The neutral V_Se defect in trigonal Mn4GeSe2 (space group P-3m1, #164) (Se-rich) was studied in ML-r2SCAN, where its formation enthalpy equals 3.4 eV.

The neutral V_Al defect in monoclinic ScAl7N8 (space group Cm, #8) (Al-rich) was studied in ML-r2SCAN, where its formation enthalpy equals 9.1 eV.

Within ML-r2SCAN+rVV10, the neutral V_Se defect in rhombohedral TlSbSe2 (space group R-3m, #166) (Se-rich) is found to have a formation enthalpy of 1.8 eV.

Within ML-r2SCAN, the neutral V_O defect in orthorhombic Ru8Na8O27 (space group C222, #21) (O-rich) is found to have a formation enthalpy of 0.1 eV.